Machine-learning estimates, not calculations

| crystal | space group | system | theory | remark | result |
|---|---|---|---|---|---|
| bixbyite indium oxide | Ia3̄ | defect pair of a Sc atom occupying an In lattice site and a W atom occupying an In lattice site | ML-HSE06 | - | binding energy (positive if they attract) (between neutral defects) 0.16 eV |
| hexagonal lanthanum oxide | - | defect pair of a Ge atom occupying a La lattice site and the Li interstitial | ML-estimated HSE06 | - | binding energy (positive if they attract) (between neutral defects) 2.88 eV |
| wurtzite GaN | P63mc | La on Ga's site next to interstitial N | surrogate HSE06 | - | binding energy (positive if they attract) (La_Ga(0) + N_i(0) → La_Ga–N_i(0)) 0.26 eV |
| 2H-MoS2 | P63/mmc | Lu on Mo's site next to interstitial Cl | ML-HSE06 | - | binding energy (positive if they attract) (Lu_Mo(-1) + Cl_i(+1) → Lu_Mo–Cl_i(0)) 0.89 eV |
| CuAu-I ordered GaInAs₂ | P4̄m2 | defect pair of a Se atom occupying an As lattice site and a Zn atom occupying a Ga lattice site, an ordered alloy | ML-estimated HSE06 | - | binding energy (positive if they attract) (Fermi level at the conduction band's bottom) 0.48 eV |
| theta-alumina | C2/m | defect pair of a La atom occupying an Al lattice site and a Si atom occupying an Al lattice site | surrogate HSE06 | - | binding energy (positive if they attract) (La_Al(0) + Si_Al(-1) → La_Al–Si_Al(-1)) 0.6 eV |
| disilicon dinitride oxide | Cmc2₁ | defect pair of the O vacancy and the H interstitial | ML-HSE06 | shallow levels aren't counted | transition level above valence band (0/-1) 4.08 eV |
| C | Fd-3m | Se migration by the interstitial mechanism, diamond-cubic, charge 0 | surrogate r²SCAN | - | migration barrier 4.87 eV |
| zircon (ZrSiO₄) | - | defect pair of a Sr atom occupying a Si lattice site and an Y atom occupying a Zr lattice site | ML-HSE06 | - | binding energy (positive if they attract) (Sr_Si(+1) + Y_Zr(-1) → Sr_Si–Y_Zr(0)) 0.54 eV |
| zinc-blende ZnS | F4̄3m | defect pair of an Y atom occupying a Zn lattice site and the H interstitial | estimated HSE06 | shallow levels aren't counted | transition level above valence band (+2/0) 1.56 eV |
| monoclinic hafnium oxide | P2₁/c | defect pair of a Se atom occupying an O lattice site and a Zr atom occupying a Hf lattice site | ML-predicted HSE06 | - | binding energy (positive if they attract) (Se_O(+4) + Zr_Hf(0) → Se_O–Zr_Hf(+4)) 0.05 eV |
| fluorite-type cobalt disilicide | Fm3̄m | Heᵢ diffusion | surrogate r²SCAN | - | migration barrier 0.28 eV |
| zinc-blende gallium arsenide | F4̄3m | defect pair of a Mn atom occupying a Ga lattice site and interstitial Ga | surrogate HSE06 | - | binding energy (positive if they attract) (Mn_Ga(-1) + Ga_i(+3) → Mn_Ga–Ga_i(+2)) 1.78 eV |
| IGZO | P2/m | defect pair of a Sc atom occupying a Zn lattice site and the In vacancy, an ordered alloy | ML-estimated HSE06 | - | binding energy (positive if they attract) (between neutral defects) 1.91 eV |
| wurtzite AlN | P63mc | N on Al's site next to interstitial N | ML-HSE06 | - | binding energy (positive if they attract) (N_Al(-3) + N_i(-1) → N_Al–N_i(-4)) 1.25 eV |
| zircon-type hafnium silicate | I4₁/amd | interstitial vanadium diffusion, triply positive | ML-estimated r²SCAN | - | migration barrier 0.8 eV |
| hexagonal boron nitride | P6₃/mmc | Laᵢ diffusion, triply positive | ML-predicted r²SCAN | - | migration barrier 0.83 eV |
| 4H-silicon carbide | - | defect pair of a B atom occupying a Si lattice site and the N interstitial | ML-estimated HSE06 | - | binding energy (positive if they attract) (between neutral defects) 2.94 eV |
| β-silicon nitride | P6₃/m | C–vacancy pair moving on the N sublattice, doubly positive | estimated HSE06 | - | migration barrier 4.06 eV |
| anatase titanium dioxide | I4₁/amd | defect pair of a B atom occupying a Ti lattice site and an Y atom occupying a Ti lattice site | ML-HSE06 | - | binding energy (positive if they attract) (between neutral defects) 1.17 eV |
| monoclinic zirconia | - | defect pair of a Cd atom occupying a Zr lattice site and the Cu interstitial | surrogate HSE06 | - | binding energy (positive if they attract) (Cd_Zr(-2) + Cu_i(+1) → Cd_Zr–Cu_i(-1)) 0.88 eV |
| 2H-WS2 | P63/mmc | Lu on W's site next to Ta on W's site | ML-estimated HSE06 | - | binding energy (positive if they attract) (between neutral defects) -0.18 eV |
| Ge | Fd-3m | Ta migration by the interstitial mechanism, diamond-cubic, charge +3 | surrogate r²SCAN | - | migration barrier 1.51 eV |
| Cu2O | Pn-3m | Ge migration by the interstitial mechanism, cuprite, charge 0 | ML-estimated HSE06 | - | migration barrier 0.61 eV |
| zinc-blende AlAs | F-43m | Fe on Al's site next to Ga on Al's site | ML-predicted HSE06 | - | binding energy (positive if they attract) (Fe_Al(+1) + Ga_Al(0) → Fe_Al–Ga_Al(+1)) 0 eV |
| α-calcium fluoride | - | defect pair of a Ga atom occupying a F lattice site and a P atom occupying a F lattice site | surrogate HSE06 | shallow levels aren't counted | transition level above valence band (+3/+2) 3.32 eV |
| monoclinic gallium oxide | - | defect pair of a Mo atom occupying a Ga lattice site and a Zn atom occupying a Ga lattice site | ML-estimated HSE06 | - | binding energy (positive if they attract) (Mo_Ga(+2) + Zn_Ga(-1) → Mo_Ga–Zn_Ga(+1)) 0.92 eV |
| alpha-quartz silica | P3₂21 | defect pair of a Ga atom occupying a Si lattice site and a Sn atom occupying a Si lattice site | ML-HSE06 | shallow levels aren't counted | transition level above valence band (+1/0) 0.16 eV |
| periclase (magnesium oxide) | - | defect pair of a Ga atom occupying a Mg lattice site and the Cl interstitial | ML-estimated HSE06 | - | binding energy (positive if they attract) (Fermi level at the valence band's top) -0.29 eV |
| diamond cubic Si | Fd-3m | Mg on Si's site next to P on Si's site | ML-HSE06 | - | binding energy (positive if they attract) (Mg_Si(-1) + P_Si(+1) → Mg_Si–P_Si(0)) 1.22 eV |
| orthorhombic nickel monosilicide | Pnma | Mn–vacancy pair moving on the Si sublattice | ML-r²SCAN | - | migration barrier 1.75 eV |
| alpha-tin monoxide | P4/nmm | defect pair of a Mg atom occupying a Sn lattice site and the Be interstitial | ML-HSE06 | - | binding energy (positive if they attract) (between neutral defects) 1.91 eV |